# Learned estimates of DFT results for known or invented materials (not calculations)

Compound, Functional, Remark, Hole barrier [eV]
Mo2B(001) on a Te(10-10) substrate, ML-r2SCAN+rVV10 with HSE06 band edges, this method failed a lab check, 0.13
NbSe2(0001) on a tetragonal HfO2(001) substrate, ML-r2SCAN+rVV10 with HSE06 band edges, this method failed a lab check, 3.02
PtSb(10-10) on an InGaSb2(100) [zincblende (110)] substrate, ML-r2SCAN+rVV10 with HSE06 band edges, this method failed a lab check, 0.02
Al(111) on a FeAs2(010) substrate, ML-r2SCAN+rVV10 with HSE06 band edges, this method failed a lab check, 0.96
LaSn3(111) on a MgS(100) substrate, ML-r2SCAN+rVV10 with HSE06 band edges, this method failed a lab check, 2.61
PrH2(110) on a ferroelectric orthorhombic ZrO2(110) substrate, ML-r2SCAN+rVV10 with HSE06 band edges, this method failed a lab check; 4f levels left out, 4.45
"Fm-3m TaN(100) on Fm-3m Li3Sb(110), fit 2", ML-r2SCAN+rVV10 with HSE06 band edges, this method failed a lab check, 0.48
Rh(100) on a TlBiS2(10-14) substrate, ML-r2SCAN+rVV10 with HSE06 band edges, this method failed a lab check, 0.67